La₆Sb₃P₂Se (C2/m); ML-r2SCAN+rVV10 (remark: probably metallic, and in good metals electrons carry most of the heat); minimum lattice thermal conductivity: 0.540 W/(m K)
Li₂GeN₂ (P2₁/c), neutral N vacancy (V_N); ML-r²SCAN; change of the net moment by a vacancy: 1.027 μB
C22H26I2N2O2 (Cm); ML-r2SCAN+SOC; conduction spin splitting coefficient α: 0.0801 eV Å
Bi₂Sc₂Ba (I4/mmm); ML-r2SCAN+rVV10; least unscreened plasma energy over polarisations: 1.71 eV